| Crystal | Symmetry | Case | Theory | Remark | Result |
|---|---|---|---|---|---|
| cubic Nb4Ga2C(111) surface | Fd-3m, #227 | - | ML-r²SCAN | - | specific surface energy 2.3 J/m2 |
| orthorhombic Cs2PdBi2(010) surface | Cmcm, #63 | - | ML-r²SCAN | - | VBM depth below vacuum 2.4 eV |
| KxAg1−xTaO3 (x = 0.5)–silver niobate heterointerface on SrTiO3(001) | - | - | an ML model of a dielectric-dependent hybrid + SOC | this method failed a lab check | CBM of AgNbO3 relative to K0.5Ag0.5TaO3 -0.7 eV |
| orthorhombic MnScTiO5 | Pbam, #55 | - | ML-r2SCAN+U | - | formation energy from the elements -3.1 eV per atom |
| orthorhombic HfNiSi2(131) surface | Cmcm, #63 | - | an ML model of the study of adsorption in HSE06 (starting from r2SCAN's structures) | - | HSE06 adsorption energy of O -1.2 eV |
| orthorhombic zinc molybdate(011) surface | Cmcm, #63 | - | ML-r²SCAN | - | VBM depth below vacuum 8.0 eV |
| monoclinic Cs6H5F | C2/m, #12 | - | ML-r2SCAN+rVV10 | - | estimated E_gap 3.0 eV |
| tetragonal ScMo2SnP | P4/nmm, #129 | - | ML-r²SCAN | - | estimated E_gap 0.0 eV |
| niobium carbide (100)/monolayer bismuth oxybromide contact | - | - | ML-r2SCAN+rVV10 with HSE06 band edges | this method failed a lab check | Schottky barrier Φ_n -0.6 eV |
| amorphous Hf68Ga17Ti15 oxynitride with 56% N | - | - | ML-r2SCAN with HSE06's shift | a learned potential made the glass; this method failed a lab check | estimated Tauc band gap 3.0 eV |
| TlPaWO6 | P-1 | - | ML-HSE | - | estimated E_gap 3.8 eV |
| tetragonal FeRh3Al2 | P4/mmm, #123 | - | ML-r²SCAN | - | Drude plasma energy ħΩ_p 4.1 eV |
| tetragonal Ca2Be3ReMo7 | P-42_1m, #113 | - | ML-r²SCAN | - | Drude plasma energy ħΩ_p 3.2 eV |
| Sn | P63/mmc | dilute Hg solute | ML-r²SCAN | - | solution energy relative to the elemental solute 0.5 eV |
| sodium tantalate–KxAg1−xNbO3 (x = 0.5) heterointerface on GdScO3(001) | - | - | an ML model of a dielectric-dependent hybrid + SOC | this method failed a lab check | VBM of NaTaO3 relative to K0.5Ag0.5NbO3 -0.6 eV |
| rhombohedral AgIn3Te5 | R3, #146 | - | ML-r2SCAN+rVV10 | - | lattice contribution to the thermal conductivity at 300 K (directional average, single isotope per element, r2SCAN + BTE) 1.0 W/m·K |